Machine-learning estimates, not calculations

Compound; Theory; Remark; Separation work [J/m2]
cubic ZnSe₂ (100)/cubic KCl (100); ML-estimated r²SCAN+rVV10; -; 0.27
Pm-3m PrMg(110) on P42/mnm Ti2N(110); ML-estimated r²SCAN+rVV10; -; 2.29
rhombohedral PtCoO₂ (01-12)/hexagonal MoTe₂ (0001); ML-estimated r²SCAN+rVV10; this method failed a lab check: work of separation; 0.75
tetragonal TiSb₂ (101)/cubic LaMg₃ (110); ML-estimated r²SCAN+rVV10; -; 1.83
tetragonal MoO₂ (101)/rhombohedral IrF₃ (0001); ML-estimated r²SCAN+rVV10; this method failed a lab check: work of separation; 1.83
I4/mmm Y2BiO2(101) on P63/mcm Mn5Ge3(10-10); ML-estimated r²SCAN+rVV10; -; 1.23
cubic Fe (110)/cubic YIr₂ (100); ML-estimated r²SCAN+rVV10; -; 3.84
cubic RuSi (100)/tetragonal Ga₂AsP (112) [zincblende (110)]; ML-estimated r²SCAN+rVV10; -; 1.83
cubic LuS (100)/hexagonal ZrB₂ (0001); ML-estimated r²SCAN+rVV10; -; 3.55
P63/mmc NiAs(10-10) on Pnnm In4Te3(010); ML-estimated r²SCAN+rVV10; this method failed a lab check: work of separation; 0.41
tetragonal BaNb₄O₆ (100)/cubic ThTe (110); ML-estimated r²SCAN+rVV10; -; 2.2
hexagonal PbI₂ (0001)/rhombohedral Sr₃P₂O₈ (0001); ML-estimated r²SCAN+rVV10; -; 0.22